Rough figures, taken from calculations and perturbed at random

monoclinic HZO (space group Pc), H-Si pair (H(i)–Si(Hf)), an ordered alloy by approximate DFT-HSE06 => (+1/-1) defect level above the top of the valence band 3.72 eV
diamond-cubic Ge (space group Fd-3m), Bi on Ge's site next to C on Ge's site by approximate DFT-HSE06 => (+1/0) defect level below the bottom of the conduction band 0.53 eV
monoclinic hafnia (space group P21/c), W-Si pair (WHf–SiHf) by approximate DFT-HSE06 => (0/-1) defect level above the top of the valence band 4.61 eV
2H-molybdenum disulphide, H-vacancy pair (H(i)–V(Mo)) by approximate DFT-HSE06 => (0/-1) defect level above the top of the valence band 0.28 eV
4H-silicon carbide, N-C pair (N(i)–C(Si)) by approximate DFT-HSE06 (remark: C_Si–N_i(-1) can rearrange into a lower defect; C_Si–N_i can rearrange into a lower defect; N_i can rearrange into a lower defect) => Eb (Fermi level at the conduction band minimum, energy released on pairing) 1.71 eV
zinc blende boron arsenide, Si-As pair (SiB–AsB) by approximate DFT-HSE06 => (0/-1) defect level above the top of the valence band 1.57 eV
silicon, S-S pair (SSi–SSi) by approximate DFT-HSE06 => (+1/0) defect level above the top of the valence band 1.1 eV
β-gallium(III) oxide, Pd(i) diffusion, q = +2 by approximate DFT-r2SCAN => [0 1 0] migration barrier 0.8 eV
cadmium telluride, P-Cl pair (PTe–ClTe) by approximate DFT-HSE06 (remark: the host may rearrange around Cl_Te–P_Te(+2); the host may rearrange around P_Te(+1)) => Eb (Cl(Te)^• + P(Te)^• ⇌ (Cl(Te)-P(Te))^••, energy released on pairing) 0.93 eV
ordered zinc blende As2GaIn, C(i) diffusion, q = 0, unpaired electrons: 2 by approximate DFT-r2SCAN (remark: The search reached its limit of time before it had tried every likely hop, so a lower path is likelier than usual; In r2SCAN, with 0 unpaired electrons, a form that isn't compact lies up to 0.2 eV below the one that the barrier counts from; In r2SCAN, at the highest saddle, a mostly filled level lies 0.22 eV above the host's conduction edge, so with that method's gap the defect may not hold this charge there; In HSE06 the form with 0 unpaired electrons is 0.08 eV lower, and its own barrier is 0.68 eV) => (0 0 1) in-plane migration barrier 0.13 eV
zinc blende GeSi (space group F-43m), H-Sb pair (H(i)–Sb(Si)), an ordered alloy by approximate DFT-HSE06 (remark: Sb_Si–H_i can rearrange into a lower defect) => Eb (Sb(Si)^• + H(i)^• ⇌ (Sb(Si)-H(i))^••, energy released on pairing) -0.27 eV
wurtzite beryllia, Br(i) diffusion, q = -1 by approximate DFT-r2SCAN => 3D migration barrier 2.47 eV